{"formula": "LaSeS", "sg": "Pnma", "case": "(100) surface, from the bulk band edges", "xc": "ML-r²SCAN+rVV10", "ionization potential [eV]": 5.4}
{"formula": "HoMoO4Br", "sg": "C2/m", "case": "(100) face, from the bulk band edges", "xc": "ML-hybrid DFT (HSE06)", "remark": "4f levels left out", "ionization potential [eV]": 8.3}
{"formula": "POF3", "sg": "P-1", "case": "(100) face, from the bulk band edges", "xc": "ML-r²SCAN+rVV10", "ionization potential [eV]": 9.3}
{"formula": "MgSe", "sg": "P63mc", "case": "(20-21) face, from the bulk band edges", "xc": "ML-hybrid DFT (HSE06)", "ionization potential [eV]": 6.9}